Neural-network predictions for possibly hypothetical materials

ML-r²SCAN+rVV10 shifted to the HSE06 gap run on C9H10BF3N3P (P21) finished: α_direct at λ = 589 nm = 0.0 per μm
ML-r2SCAN run on monoclinic O₃VB₈ (Pm) finished: magnetic moment per atom = 0.000 μ_B/atom